Values estimated by a neural network for known or invented materials

CoAl on top of H-terminated diamond(111); ML-DFT (r2SCAN); interface energy: 1.07 J/m²
ZrC on top of Si(100); ML-DFT (r2SCAN); interface energy: 1.11 J/m²
Au3In on GaSb(110); ML-DFT (r2SCAN); interface energy: 0.34 J/m²
Ti3Au on β-Ga2O3(010); ML-DFT (r2SCAN); interface energy: -2.09 J/m²
PdSn3 on top of ZnO(000-1); ML-DFT (r2SCAN); interface energy: 0.88 J/m²
Ir on top of BP(001); ML-DFT (r2SCAN); interface energy: 1.15 J/m²
TiSi on InGaP2(001); ML-DFT (r2SCAN); interface energy: 0.48 J/m²
Zr3Si2 on AlN(000-1); ML-DFT (r2SCAN); interface energy: 2.14 J/m²
MoB on ZnO(000-1); ML-DFT (r2SCAN); interface energy: 1.21 J/m²
RuO2 on top of O-terminated diamond(111); ML-DFT (r2SCAN); interface energy: -3.14 J/m²
Er3Si5 on c-BN(001); ML-DFT (r2SCAN); interface energy: 2.86 J/m²
NiSi on top of BAs(110); ML-DFT (r2SCAN); interface energy: 1.56 J/m²